# Machine-learning estimates for real and hypothetical materials (not first-principles results)

We ran ML-r²SCAN on YPdCaZn (#160) and found that its daylight transmittance of a 10 nm film is 50 %.
When Ni8TlSi2 (C2/m) is calculated with ML-r²SCAN, the daylight transmittance of a 10 nm film is 29 %.
When YMg2Pd2Sn2 (R-3m) is calculated with ML-r²SCAN, the daylight transmittance of a 10 nm film is 46 %.
When Cu₃Au₆Ga₂ (#2) is calculated with ML-r²SCAN, the daylight transmittance of a 10 nm film is 31 %.
When Na3SnMoPt3 (I41/amd) is calculated with ML-r²SCAN, the daylight transmittance of a 10 nm film is 26 %.
We ran ML-r²SCAN on V₂CoPt₈ (#12) and found that its daylight transmittance of a 10 nm film is 11 %.
When Ca₂Au₃InAl₄ (#115) is calculated with ML-r²SCAN, the daylight transmittance of a 10 nm film is 32 %.
When Zr4Ru3Pd (R-3m) is calculated with ML-r²SCAN, the daylight transmittance of a 10 nm film is 28 %.
When MoNi₂Ru (#62) is calculated with ML-r²SCAN, the daylight transmittance of a 10 nm film is 8.1 %.
When ScRh₅In₄ (#12) is calculated with ML-r²SCAN, the daylight transmittance of a 10 nm film is 27 %.
We ran ML-r²SCAN on La2Au5Ga2 (P4/mmm) and found that its daylight transmittance of a 10 nm film is 29 %.
When Hf3Sc4Ag5Mo2Pt3 (Pmmn) is calculated with ML-r²SCAN, the daylight transmittance of a 10 nm film is 23 %.